Learned estimates of DFT results for known or invented materials (not calculations):

## LiLa2Cd2Fe2PO11 [P42/mnm], La on Cd's site, in the growth that favours it most
ML-r²SCAN with HSE06 band edges results
remark: further charges may be stable
E_form (EF at midgap): 0.53 eV

## SrTiO3 [R3c], at 300 K
ML-r²SCAN results
isotopically pure lattice thermal conductivity: 4.6 W/m·K

## ScHf3C4 [Pm-3m]
ML-r²SCAN, quasi-harmonic to first order results
direction-averaged linear expansion coefficient αL(300 K) computed with the r2SCAN functional: 5.8 ppm/K

## zinc diphosphide [P4₃2₁2, tetragonal], point defect C_P
ML-DD-RSH-CAM results
remark: further charges may be stable
acceptor ionization energy (0/-): 0.62 eV

## CaMo on amorphous HfO2
ML-r²SCAN results
remark: a learned potential made the glass
work of separation W_sep without relaxation: 2.78 J/m^2

## Cr₃O₁₀Tl₄ [I4/mmm, tetragonal]
ML-r²SCAN results
shear modulus μ: 44.6 GPa

## CaLu2C2 [Fddd]
ML-r²SCAN, quasi-harmonic to first order results
direction-averaged linear expansion coefficient αL(300 K) computed with the r2SCAN functional: 7.7 ppm/K

## Cd₂Li₃O₆Sb [C2/m, monoclinic], point defect Nb_Sb
ML-r²SCAN with HSE06 band edges results
remark: further charges may be stable
acceptor ionization energy (0/-): 3.85 eV

## rhombohedral IrF₃(101̄4)/tetragonal HgCdTe₂(100) [zincblende (110)] junction
ML-r²SCAN+rVV10 with HSE06 band edges results
valence band lineup (film measured from the substrate): -0.44 eV

## CoGeO₃ [P2₁/c, monoclinic]
ML-r²SCAN+U results
direction-averaged coefficient of linear thermal expansion (CLTE) at 300 K: 7.6 ppm/K

## Au₂BaS₄Sn [C222₁, orthorhombic], point defect V_S, in the growth environment that most promotes this defect
ML-r²SCAN+rVV10 with HSE06 band edges results
remark: further charges may be stable
E_form (EF at midgap): 1.30 eV

## CdMg₂Se₃ [Cc, monoclinic], point defect Clᵢ
an ML model of the study of a defect (r²SCAN+rVV10, against HSE06's band edges) results
remark: further charges may be stable
formation energy of the defect with the Fermi level at mid-gap, under growth conditions that favour it: 2.09 eV

## amorphous C71Al16Si13 at 3.048 g/cm³
ML-r²SCAN+rVV10 results
remark: a learned potential made the glass
Young's modulus (Y): 367 GPa

## Cs₂GeSe₂Te [C2/m, monoclinic]
ML-r²SCAN+rVV10 results
estimated bandgap energy: 1.57 eV

## Co(0001) on B-ended HfB2(0001) (aluminium diboride structure)
ML-r²SCAN+rVV10 results
remark: this method failed a lab check
work of separation W_sep: 5.01 J/m^2

## Ce6CoSn2S14 [P3]
ML-r²SCAN results
hole eff. mass: 27.0 mₑ

## Zr3Zn2GeO9 [Pmmm]
ML-DFT-LDA results
estimated bandgap energy: 1.99 eV

## Ba3Al3As5 [R-3c], As vacancy
ML-r²SCAN+rVV10 with HSE06 band edges results
remark: further charges may be stable
(+/0) level relative to the valence band maximum: 1.39 eV

## Ir(111) on SiC(11−20) (4H structure)
ML-r²SCAN+rVV10 with HSE06 band edges results
n-SBH: 1.79 eV

## RbErS2 [P63/mmc], S migration by the vacancy mechanism, charge: -2, path: the easiest
ML-HSE06 on a learned potential's paths results
migration barrier: 1.36 eV

## V(110) deposited on TiC(110) (rock salt structure)
ML-r²SCAN+rVV10 results
remark: this method failed a lab check
work of separation W_sep: 5.85 J/m^2

## (100)-oriented Cu₂MnPd surface [P4/mmm, tetragonal]
ML-r²SCAN results
workfunction: 4.26 eV

## CuFrGd₂Se₄ [I4̄, tetragonal]
ML-r²SCAN+rVV10 and PBEsol results
εs: 14.7

## AlBa/a-Al₂O₃
ML-r²SCAN results
remark: a learned potential made the glass
work of separation W_sep without relaxation: 1.74 J/m^2